A fitted model's guesses.

Crystal & Symmetry & Case & Theory & Remark & Result \\
\hline
titanium iron platinum antimonide (Ti$_2$FePtSb$_2$) & I$\bar{4}$2d & point defect O$_{\mathrm{Sb}}$ & ML-r2SCAN with HSE06 band edges & further charges may be stable & E(+/0) - E$_{VBM}$ 0.36 eV \\
barium thulium indium sulfide (Ba$_2$TmInS$_5$) & Cmc2$_1$ & (100) surface, from the bulk band edges & ML-r2SCAN+rVV10 & 4f levels left out & ionization potential (IP) 5.17 eV \\
silver mercury aluminum telluride (AgHgAlTe$_3$) & I$\bar{4}$2d & - & ML-r2SCAN meta-GGA & - & shear modulus 15.8 GPa \\
amorphous Ge23Ga23As14S40 & - & - & ML-r2SCAN+rVV10 & a learned potential made the glass & per-atom formation energy -0.33 eV/atom \\
CaSi on CdS(000-1) & - & - & ML-r2SCAN meta-GGA & - & interfacial energy -1.95 J/m^2 \\
scandium indium aluminum oxide (ScInAl$_2$O$_6$) & P$\bar{3}$m1 & - & ML-r2SCAN+rVV10 & - & formation energy -3.05 eV/atom \\
MnTeS & P213 & (100) surface & ML-r2SCAN meta-GGA & - & ionization potential (IP) 5.00 eV \\
InPSe2S2 & C2, #5 & - & ML-r2SCAN and r2SCAN+rVV10 & - & ε$_∞$ 5.99 \\
a-Sb$_{40}$S$_{25}$Se$_{24}$Al$_{11}$ & - & - & ML-r2SCAN+rVV10 & a learned potential made the glass & dens. 4.64 g/cm^3 \\
β-Al$_{1.25}$In$_{0.5}$Ga$_{0.25}$O$_3$/β-In$_{0.5}$Al$_{1.5}$O$_3$ on a (001) β-Ga$_2$O$_3$ substrate & - & - & an ML model of a dielectric-dependent hybrid with spin–orbit coupling & this method failed a lab check & CBM of β-Al$_{1.5}$In$_{0.5}$O$_3$ relative to β-Al$_{1.25}$In$_{0.5}$Ga$_{0.25}$O$_3$ 0.37 eV \\
Ba$_3$SiO$_5$ & Pnma & V$_{\mathrm{Ba}}$ migration, ion charge: 2, path: the easiest & ML-HSE06 on a learned potential's paths & - & migration energy 1.32 eV \\
Ag & Fm$\bar{3}$m & dilute-limit Sc incorporation & ML-r2SCAN meta-GGA & - & heat of solution with respect to the pure elemental solute -0.50 eV \\
TiAl(101)/δ-MoN-structured MoN(0001) stack & - & - & ML-r2SCAN+rVV10 & this method failed a lab check & W$_{sep}$ 4.80 J/m^2 \\
a-SiO$_2$-SrO-GeO$_2$ (molar ratio 85:9:6) & - & - & ML-r2SCAN meta-GGA & a learned potential made the glass & low-frequency dielectric constant 4.88 \\
Rb3NaCd2H8 & P-3m1 & - & ML-r2SCAN meta-GGA & - & m$_h$ 1.76 mₑ \\
Eu$_3$ScCr$_2$Co$_3$O$_{14}$ & P2$_1$/m & neutral point defect V$_{\mathrm{Sc}}$, in the scandium-rich limit & ML-r2SCAN+U & - & energy of formation 10.94 eV \\
SrGdCu2O4 & C2/m & - & ML-r2SCAN+U & - & shear modulus 38.9 GPa \\
β-Al0.75In0.5Ga0.75O3/β-Al0.5Ga1.5O3 on β-Al0.25Ga1.75O3(−201) & - & - & an ML model of a dielectric-dependent hybrid with spin–orbit coupling & this method failed a lab check & CBM of β-Al$_{0.5}$Ga$_{1.5}$O$_3$ relative to β-Al$_{0.75}$In$_{0.5}$Ga$_{0.75}$O$_3$ 0.19 eV \\
titanium cobalt nitride (Ti$_6$Co$_2$N) & P2$_1$/c & - & ML-DFT (PBEsol) & - & shear modulus 69 GPa \\
Ca solute in Cu at 450 K & - & - & ML-r2SCAN meta-GGA & - & GB segregation free energy -1.41 eV \\
a-Hf$_{0.4}$Si$_{0.31}$Al$_{0.29}$O$_{1.52}$N$_{0.23}$ & - & - & ML-r2SCAN with HSE06's shift & a learned potential made the glass; this method failed a lab check & predicted optical band gap (Tauc) 4.84 eV \\
(001)-oriented Ca$_2$ZnSi$_2$O$_7$ surface & P$\bar{4}$2$_1$m & from the bulk band edges & ML-r2SCAN meta-GGA & - & ionization potential (IP) 3.66 eV \\
amorphous Ge60Ta40 & - & - & ML-r2SCAN+rVV10 & a learned potential made the glass & per-atom formation energy -0.03 eV/atom \\
Cd$_5$S$_3$Se$_2$ & I$\bar{4}$m2 & Cd/S site exchange, charge: 0 & ML-r2SCAN meta-GGA & - & formation energy of a pair of neighbouring anti-site defects 4.71 eV \\